compound & method & free energy of segregation to grain boundaries [eV] \\
\hline
Sb-doped Cu at 700 K & ML-r2SCAN & -0.72 \\
B-doped Al at 750 K & ML-r2SCAN & -0.77 \\
Ti-doped Cu at 700 K & ML-r2SCAN & -0.43 \\
Ti in Cu at 500 K & ML-r2SCAN & -0.45 \\
Tc-doped Ni at 700 K & ML-r2SCAN & -0.22 \\
N-doped Al at 500 K & ML-r2SCAN & -0.37 \\
In in Cu at 500 K & ML-r2SCAN & -0.56 \\
Zr-doped Ir at 550 K & ML-r2SCAN & -0.78 \\
As-doped Cu at 750 K & ML-r2SCAN & -0.59 \\
Se in Cu at 400 K & ML-r2SCAN & -0.86 \\
Se-doped Al at 450 K & ML-r2SCAN & -0.93 \\
Sr-doped Cu at 450 K & ML-r2SCAN & -1.99 \\